To the reader: each result here is what a machine-learned model estimates the named functional would give, not a calculation or measurement. Some random noise has been added.

The table lists the ML-HSE06 pair stabilization energy (energy saved by combining two neutral defects into a neutral complex) for a complex of one Hf atom in place of a host Mo atom and the Co-on-Mo substitution at nearest-neighbour separation in bulk 2H-MoS2 as about 0.16 eV.
Within the ML-r2SCAN approximation, the impurity-modified work of separation for Pb(001) on C40-type TaSi2(11-21) with a sheet density of 2.6e14 B atoms per cm² between them (remark: not checked against measurements) takes the value about 1.16 J/m².
According to ML-r2SCAN, the interfacial dopant segregation energy for substitutional Ge on the Si site in the interfacial region of TiCu2Al/Si(111) (remark: an idealized interface) equals about -0.06 eV.
Based on ML-HSE06, the pair binding energy (neutral charge states, negative if unbound) for a single Sc interstitial adjacent to an interstitial S atom in tetragonal SrTiO3 is estimated at 2.9 eV.
The ML-r2SCAN+rVV10 data give the work of separation (relaxed separated slabs minus the joined interface, per unit area, with the impurity on its preferred side) for a film of Ta(110) on ZrO2-ended cubic perovskite-type BaZrO3(001) with a sheet density of 7.1e14 Cl atoms per cm² at the interface (remark: this method failed a lab check: a work of adhesion's change between two substrates) as 0.5 J/m².
ML-r2SCAN+rVV10 puts the relaxed separation work for a layer of W(110) on a substrate of IrO2(100) (rutile structure) with a sheet density of 8.3e14 F atoms per cm² sandwiched between them (remark: this method has passed no lab check, and failed one on pairs that react) at 2.54 J/m².
Going by ML-r2SCAN, the dopant segregation energy (best interface site relative to the semiconductor interior, negative if the interface is preferred) for substitutional Bi on the Si site at an interface site in the Tm (hcp)/SiGe(110) stack (remark: an idealized interface) should be -1.91 eV.
The ML-r2SCAN value of the relaxed work of separation (impurity left on the energetically preferred surface) for a layer of Ru(0001) on a substrate of rock salt-type SrO(110) with Mg at a coverage of 0.61 ML sandwiched between them (remark: not checked against measurements) is 1.0 J/m².
According to ML-HSE06, the binding energy (neutral pair relative to its separate neutral parts, positive if bound) for a vacant O site immediately neighbouring Ge substituting for La in La2O3 equals 1.64 eV.
For the Pd (fcc)/SiGe(001) interface with a substitutional C atom (remark: an idealized interface), we find the ML-r2SCAN segregation energy (negative when the best interface site is more stable than a site inside the semiconductor) to be about -1.1 eV.
Within ML-r2SCAN, the interfacial segregation energy (energy at the preferred interface site, taking the semiconductor interior as zero) for the Ru_i defect in the interfacial region of HfGe/Si(111) (remark: an idealized interface) comes to -3.4 eV.
